Values estimated by a neural network for known or invented materials (not first-principles results):

[ML-r2SCAN+U shifted to the HSE06 gap] GaSb3(PO4)4 (space group Pm): direct absorption onset at α = 1 μm⁻¹ = 4.86 eV
[ML-r2SCAN+U shifted to the HSE06 gap] CrCoBaO₆ (space group No. 5): direct absorption onset at α = 1 μm⁻¹ = 2.34 eV
[ML-r2SCAN+U shifted to the HSE06 gap] Cr₂Mn₃CaSb₂O₁₂ (space group No. 43): direct absorption onset at α = 1 μm⁻¹ = 2.75 eV
[ML-r2SCAN shifted to the HSE06 gap] RbK2VO4 (space group I-42m): direct absorption onset at α = 1 μm⁻¹ = 5.54 eV
[ML-r2SCAN shifted to the HSE06 gap] Al₂CuAgTe₄ (space group No. 82): direct absorption onset at α = 1 μm⁻¹ = 2.19 eV
[ML-r2SCAN shifted to the HSE06 gap] Mg6Ta10Zn4O35 (space group P-1): direct absorption onset at α = 1 μm⁻¹ = 5.36 eV
[ML-r2SCAN shifted to the HSE06 gap] AcBiOSe2 (space group P4/nmm): direct absorption onset at α = 1 μm⁻¹ = 1.01 eV
[ML-r2SCAN+rVV10 shifted to the HSE06 gap] C15H17ClN2Se (space group P-1): direct absorption onset at α = 1 μm⁻¹ = 3.60 eV
[ML-r2SCAN shifted to the HSE06 gap] Ti₂HfN₄ (space group No. 2): direct absorption onset at α = 1 μm⁻¹ = 1.63 eV
[ML-r2SCAN+rVV10 shifted to the HSE06 gap] TlSrTaSe4 (space group I4122): direct absorption onset at α = 1 μm⁻¹ = 2.49 eV
[ML-r2SCAN+U shifted to the HSE06 gap] Cr₂V₄CsFrO₁₄ (space group No. 4): direct absorption onset at α = 1 μm⁻¹ = 3.66 eV
[ML-r2SCAN shifted to the HSE06 gap] Rh₂CuO₄ (space group No. 227): direct absorption onset at α = 1 μm⁻¹ = 1.09 eV
[ML-r2SCAN shifted to the HSE06 gap] PaCu₂RbS₄ (space group No. 12): direct absorption onset at α = 1 μm⁻¹ = 2.04 eV
[ML-r2SCAN+rVV10 shifted to the HSE06 gap] Al₄Gd₃Ac₉Se₂₄ (space group No. 36): direct absorption onset at α = 1 μm⁻¹ = 2.80 eV
[ML-r2SCAN+U+rVV10 shifted to the HSE06 gap] FeSeF₇ (space group No. 1): direct absorption onset at α = 1 μm⁻¹ = 4.86 eV
[ML-r2SCAN+rVV10 shifted to the HSE06 gap] TlDyNa₂CsCl₇ (space group No. 8): direct absorption onset at α = 1 μm⁻¹ = 5.66 eV